Calculated results with some random noise added

Task: estimate the approximate r2SCAN result for interstitial Ag diffusion in BN (space group F-43m) (zinc-blende, charge 0, unpaired electrons: 1).
Answer: migration energy (in all three dimensions) 2.27 eV

Task: estimate the approximate r2SCAN result for F_i with charge -1 in GeO2 (α-quartz).
Answer: long-range migration barrier (along [0 0 1]) 0.16 eV